Compound & Method & Remark & E$_c$ − E$_F$ at the interface [eV] \\
\hline
monolayer PtSe2 on Au(111) & ML-r²SCAN+rVV10 with HSE06 band edges & this method failed a lab check & 0.80 \\
Cd(0001)–1L TiS$_3$ interface & ML-r²SCAN+rVV10 with HSE06 band edges & this method failed a lab check & 0.17 \\
Mo(111)–1L ZrS$_3$ interface & ML-r²SCAN+rVV10 with HSE06 band edges & this method failed a lab check & 0.03 \\
V(110)–1L phosphorene interface & ML-r²SCAN+rVV10 with HSE06 band edges & this method failed a lab check & 0.71 \\
monolayer PtSe2 on Ru(11-20) & ML-r²SCAN+rVV10 with HSE06 band edges & this method failed a lab check & 1.53 \\
Sn(101)–1L WSSe (Se side down) interface & ML-r²SCAN+rVV10 with HSE06 band edges & this method failed a lab check & 1.10 \\
monolayer PdSe2 on W(110) & ML-r²SCAN+rVV10 with HSE06 band edges & this method failed a lab check & 1.14 \\
monolayer BiOI on In(101) & ML-r²SCAN+rVV10 with HSE06 band edges & this method failed a lab check & -0.44 \\
TiS$_2$–1L GaTe interface & ML-r²SCAN+rVV10 with HSE06 band edges & this method failed a lab check & 1.81 \\
TiS$_2$–1L MoSSe (Se side down) interface & ML-r²SCAN+rVV10 with HSE06 band edges & this method failed a lab check & 1.81 \\
monolayer arsenene on Sn(100) & ML-r²SCAN+rVV10 with HSE06 band edges & this method failed a lab check & 0.70 \\
Mg(0001)–1L WSSe (S side down) interface & ML-r²SCAN+rVV10 with HSE06 band edges & this method failed a lab check & 0.34 \\
monolayer GeSe on Re(10-10) & ML-r²SCAN+rVV10 with HSE06 band edges & this method failed a lab check & 0.81 \\
Ir(111)–1L SnS interface & ML-r²SCAN+rVV10 with HSE06 band edges & this method failed a lab check & 0.96 \\
RuAl(110)–1L ZrS$_2$ interface & ML-r²SCAN+rVV10 with HSE06 band edges & this method failed a lab check & 0.57 \\
PdBi$_2$–1L ZrNCl interface & ML-r²SCAN+rVV10 with HSE06 band edges & this method failed a lab check & 0.14 \\
TiTe$_2$–1L SnS interface & ML-r²SCAN+rVV10 with HSE06 band edges & this method failed a lab check & 1.72 \\
Ag(110)–1L GaS interface & ML-r²SCAN+rVV10 with HSE06 band edges & this method failed a lab check & 0.39 \\
CoSi$_2$(111)–1L PtTe$_2$ interface & ML-r²SCAN+rVV10 with HSE06 band edges & this method failed a lab check & 0.87 \\
Tl(10-10)–1L BiOCl interface & ML-r²SCAN+rVV10 with HSE06 band edges & this method failed a lab check & -0.38 \\
monolayer α-In2Se3 (octahedral In down) on Re(0001) & ML-r²SCAN+rVV10 with HSE06 band edges & this method failed a lab check & -0.20 \\
Rh(110)–1L GaTe interface & ML-r²SCAN+rVV10 with HSE06 band edges & this method failed a lab check & 0.86 \\
Tl(10-10)–1L ZrS$_3$ interface & ML-r²SCAN+rVV10 with HSE06 band edges & this method failed a lab check & 0.05 \\
ZrC(100)–1L Bi$_2$Te$_3$ interface & ML-r²SCAN+rVV10 with HSE06 band edges & this method failed a lab check & -0.75 \\
Au(111)–1L antimonene interface & ML-r²SCAN+rVV10 with HSE06 band edges & this method failed a lab check & 0.76 \\
NbS$_2$–1L ZrSe$_2$ interface & ML-r²SCAN+rVV10 with HSE06 band edges & this method failed a lab check & 1.05 \\
monolayer PtSe2 on Ru(10-11) & ML-r²SCAN+rVV10 with HSE06 band edges & this method failed a lab check & 1.23 \\
monolayer BiOCl on IrO2(110) & ML-r²SCAN+rVV10 with HSE06 band edges & this method failed a lab check & 0.33 \\
NiTe$_2$–1L InSe interface & ML-r²SCAN+rVV10 with HSE06 band edges & this method failed a lab check & 0.55 \\
Ca$_2$N–1L GaSe interface & ML-r²SCAN+rVV10 with HSE06 band edges & this method failed a lab check & 0.59 \\
IrO$_2$(110)–1L GeS interface & ML-r²SCAN+rVV10 with HSE06 band edges & this method failed a lab check & 1.40 \\
W(111)–1L ZrNCl interface & ML-r²SCAN+rVV10 with HSE06 band edges & this method failed a lab check & -0.07 \\